Neural-network predictions for materials that may not exist:

Crystal; Symmetry; Method; Highest plasma frequency [eV]
YHfP4; P4/mmm; ML-DFT-r2SCAN; 5.84
Pt7AlSi2; P-1; ML-DFT-r2SCAN; 4.57